Estimates, from a fitted model

# ML-estimated band gap [electronvolts]; ML-estimated volume per atom [Å³ per atom]; ML-estimated compression modulus [GPa]
Cs0.5Rb0.5TbS2: 3.61, 28.3, 45.8
Yb0.98Eu0.02VO4: 3.80, 12.97, 141
As2S2.8Se0.2: 2.26, 23.9, 15.5
Ga2S2.54Te0.46: 2.78, 23.9, 38.0
LiAl2AgO4: 3.89, 10.22, 150
TiNiCr0.0017W0.0263O3: 2.50, 10.04, 191
Cu0.8Zn0.2GeO3: 2.78, 10.22, 156
Y0.11Yb0.89PO4 (I41/amd): 4.35, 11.71, 144